Estimated by a model fitted to DFT

compound & method & remark & work of separation [J/m²] \\
\hline
Im-3m W(110) on Ia-3 Gd2O3(110) & surrogate r2SCAN+rVV10 & this method failed a lab check: work of separation & 2.1 \\
Sr$_2$Ge(001) deposited on ZnO(10$\bar{1}$0) & surrogate r2SCAN+rVV10 & - & 1.5 \\
β-Co(100) deposited on ThRh$_3$(100) & surrogate r2SCAN+rVV10 & - & 4.8 \\
LaGa$_2$(0001) deposited on GaP(111)B & surrogate r2SCAN+rVV10 & this method failed a lab check: work of separation & 2.5 \\